ML estimates for possibly hypothetical materials:

## monoclinic Sr$_3$Li$_6$Ga$_8$Bi$_2$N$_6$O$_{12}$ in P2$_1$/m, #11
ML-r2SCAN+rVV10 results
rigidity modulus: 55 GPa